Surrogate-model predictions

Formula	Symmetry	System	Functional	Stabilization energy of the pair in v_O(-2) + Mn_i(-2) → v_O–Mn_i(-4) [eV]
polar orthorhombic HfO2	Pca21	vacancy of O next to interstitial Mn	ML-HSE06	0.92